## crystalline Hf3Pd/a-SiO2 interface
ML-r2SCAN results
remark: a learned potential made the glass; this method failed a lab check
metal gate effective work function: 3.70 eV

## In0.25Al0.75N/Mg0.1875Zn0.8125O on Cd0.125Zn0.875O(10−10)
ML-HSE06 + spin-orbit coupling results
remark: this method failed a lab check
conduction-band edge of Mg0.1875Zn0.8125O above that of In0.25Al0.75N: -0.20 eV